{"compound": "ZnGa2O4 (111) with an In (101) overlayer", "method": "ML-r2SCAN+rVV10 with HSE06 band edges", "remark": "this method failed a lab check", "n-SBH [eV]": 0.78}
{"compound": "melt-quenched amorphous As67Se33", "method": "ML-r2SCAN+D3", "remark": "a learned potential made the glass", "formation energy per atom (ΔEf) [eV/atom]": 0.06}
{"compound": "Ca6Cr4NiMoO16", "space_group": "C2/m", "method": "ML-r2SCAN+U", "estimated E_gap [eV]": 1.39}
{"compound": "Al4InGa7N12", "space_group": "P-1", "method": "ML-r²SCAN", "ΔEf [eV/atom]": -0.91}
{"compound": "ScNi2Ga on AlN(10-10)", "method": "ML-r2SCAN with HSE06 band edges", "remark": "this method failed a lab check", "n-SBH [eV]": 2.51}
{"compound": "GaPo", "space_group": "P-3m1", "method": "ML-HSE", "estimated E_gap [eV]": 0.40}
{"compound": "Ni8PdP2", "space_group": "P-1", "system": "(001) surface plane", "method": "ML-RPBE", "energy of adsorption of OH (GGA-RPBE) [eV]": 0.16}
{"compound": "BaYAgSeS2", "space_group": "Cmcm", "method": "ML-HSE", "estimated E_gap [eV]": 2.36}
{"compound": "interface of In0.1875Ga0.8125Sb with In0.75Ga0.25As on Al0.625Ga0.375As(001)", "method": "ML-HSE06 with spin–orbit coupling", "remark": "this method failed a lab check", "VBO (In0.1875Ga0.8125Sb relative to In0.75Ga0.25As) [eV]": 0.96}
{"compound": "ZnSiAs2 (zinc silicon arsenide)", "space_group": "I-42d", "system": "(001) surface plane, from the bulk band edges", "method": "ML-HSE", "ionisation energy [eV]": 5.63}
{"compound": "Zr4NbCuSi2Rh3", "space_group": "P4/mmm", "method": "ML-r²SCAN", "shear modulus [GPa]": 69}
{"compound": "P3121 Se(10-10) on Fd-3m ZnFe2O4(111)", "method": "ML-r2SCAN+rVV10", "remark": "this method failed a lab check", "ideal work of separation (W_sep) [J/m^2]": 0.75}
{"compound": "Nb4N5 contact to CdS (10-10)", "method": "ML-r2SCAN with HSE06 band edges", "remark": "this method failed a lab check", "n-SBH [eV]": 0.22}
{"compound": "film of La2Hf2O7 (110) on Si (111), lattice match 2", "method": "ML-r2SCAN+rVV10", "remark": "this method failed a lab check", "ideal work of separation (W_sep) [J/m^2]": 1.33}
{"compound": "AlInAs2 (001) [zincblende (100)] grown on GdTaO4 (010)", "method": "ML-r2SCAN+rVV10 with HSE06 band edges", "remark": "4f levels left out", "VBO (AlInAs2 relative to GdTaO4) [eV]": 4.25}
{"compound": "La8RuIr5", "space_group": "I-4", "method": "ML-r²SCAN", "ΔEf [eV/atom]": -0.67}